# Surrogate-model predictions for known or invented materials (not calculations)

amorphous Al69S31 oxynitride with 24% N / ML-DFT (r2SCAN) (remark: a learned potential made the glass) / predicted gap with tail states: 3.4 eV
AGGS (AgGaGeS4) [P1, #1] / ML-hybrid DFT (HSE06) / predicted band gap: 3.1 eV
interface of In0.5Al0.1875Ga0.3125As with GaAs0.5625Sb0.4375 on GaSb(001) / ML-HSE06 + SOC (remark: this method failed a lab check) / electron barrier from the first layer into the second: 0.1 eV
Sb4MgO8 [R-3m], (11-26) surface, from the bulk band edges / ML-hybrid DFT (HSE06) / ionization potential: 6.2 eV
Aea2 Si2CN4(100)/I-42m Cu2CdSiTe4(001) heterostructure / ML-r2SCAN+rVV10 with HSE06 band edges / valence offset (film less substrate): -2.3 eV
film of Ibam Ba2ZnAs2(010) on I4_1/amd GdVO4(110) / ML-r2SCAN+rVV10 (remark: this method failed a lab check) / work of separation: 0.7 J/m²
(010) Pd(SeO4)2 surface [C2/m, #12], from the bulk band edges / ML-hybrid DFT (HSE06) / ionization potential: 9.8 eV
a-Ga46Ge31S23 (at.%) / ML-r2SCAN+rVV10 (remark: a learned potential made the glass) / formation energy: -0.2 eV/atom